Estimated by a model fitted to DFT

zinc-blende GaAs [F-43m], B at a site normally held by Ga with a single Na atom replacing Ga as its nearest neighbour by estimated HSE06 → reaction energy gain for B_Ga(0) + Na_Ga(-1) → B_Ga–Na_Ga(-1) 0.36 eV
sapphire (Al2O3), iron substituting for aluminum beside carbon substituting for aluminum by ML-estimated HSE06 → complex binding energy with E_F at the valence band's top -0.69 eV
monoclinic HfO2, first-neighbour pair formed by N on the O sublattice and the Ni interstitial by ML-estimated HSE06 → binding energy of the pair in charge state +6 -1.4 eV
4H-SiC, N_C substitutional defect immediately neighbouring one In atom in place of a host C atom by ML-HSE06 → fixed-charge binding energy for In_C(0) + N_C(+1) → In_C–N_C(+1) 0.47 eV
silicon, Bi at a site normally held by Si next to an extra Cu atom between lattice sites by ML-estimated HSE06 → equilibrium binding energy at the conduction band's bottom 0.31 eV